Neural-network predictions for real and hypothetical materials (not simulated directly).

crystal, functional, remark, tensile modulus [GPa]
amorphous Sn58Ta32W10 oxide, ML-r2SCAN+rVV10, a learned potential made the glass, 104